Output of a DFT surrogate for materials that may not exist (not simulated directly)

ML-HSE06 with spin-orbit coupling where it matters, over all directions predicts that Fe17V2O4(PO4)11 (space group P1) (carriers: electrons) has an electron effective mass of 14.1 electron masses.
ML-r²SCAN+rVV10 predicts that RbLiNpTe3 (space group Cmcm) has an electron effective mass of 5.2 electron masses.
ML-r²SCAN+U gives AgNiCu2F8 (space group Cmmm) an electron effective mass of 3.0 electron masses.
ML-r²SCAN+U gives MnV4Zn2WO12 (space group P2_1) an electron effective mass of 13.1 electron masses.
ML-r²SCAN+rVV10 gives C12H12N2O2 (space group P2_1/c) an electron effective mass of 4.4 electron masses.
ML-r²SCAN predicts that Sr3CaHf8MgZn3O24 (space group P1) has an electron effective mass of 0.67 electron masses.
ML-r²SCAN+rVV10 gives BrF5 (space group Cmc21) an electron effective mass of 2.8 electron masses.
ML-r²SCAN+rVV10, without spin-orbit coupling, over all directions gives Na6La2Sn3P2S11 (space group C2/m) an electron effective mass of 0.94 electron masses.
ML-r²SCAN predicts that LaBeThN3 (space group P2_1/m) has an electron effective mass of 0.56 electron masses.
ML-r²SCAN gives SrCaMnTiO6 (space group Immm) an electron effective mass of 0.49 electron masses.
ML-r²SCAN+rVV10 predicts that C7H7BrO6W (space group C2/c) has an electron effective mass of 6.4 electron masses.
ML-r²SCAN gives Mg2Si4S5O5 (space group P-1) an electron effective mass of 0.60 electron masses.
ML-r²SCAN+rVV10 gives RbVSbS5 (space group P-42m) an electron effective mass of 3.8 electron masses.
ML-r²SCAN+rVV10 gives CH2O2F2·HF (space group P2_1) an electron effective mass of 1.14 electron masses.
ML-r²SCAN, without spin-orbit coupling, over all directions gives Ca23SnSb8(BiO3)8 (space group P3) an electron effective mass of 0.29 electron masses.
ML-r²SCAN+U predicts that Rb2NiCl5 (space group I4mm) has an electron effective mass of 3.6 electron masses.